Estimates, from a fitted model

ML-estimated bulk modulus K [GPa]
LuSbAu2 = 101
Rb2CeF6 = 26.9
Mo1.8W1.2Sb7 = 117
BaCuMo2O6 = 124
TiBr2O7 = 29.9
PbMg0.22Nb0.78O3 = 98
Cu3S2 = 89
S0.8Ge0.2 = 12.7
Pr1.94Dy0.06Mn17C1.77 = 109
Sc0.25Zr0.1F3.75 = 9.6
Mn3Cu0.57Ag0.43N0.91 = 123
Li3Cu5O4 = 81
RbSr2V3O10 = 47.3
Bi0.25Sb1.75Se3 = 33.7
ScV7 = 136
Ir0.67S1.84O0.16 = 124
NH4As4O6Cl = 25.0
Gd2As5 = 69
Bi0.21Al1.79Te3 = 25.6
Ni0.9Co0.1 = 191
TiSi3S8 = 17.8
FeSi4As4 = 90
GeAsS = 24.1
monoclinic LiMgO2 (C2/m) = 103
F4ORb2Te = 19.8
La2Fe3Si3O12 = 120
K4CaCd2Se3O12 = 47.2
PbBMo = 122
SrMnAg2ClF7 = 46.6
trigonal HgTe2 (P-3m1) = 31.0
hexagonal Tl3NaI5 (P-62c) = 14.5
hexagonal Pr(OLi)3 (P6_3/m) = 92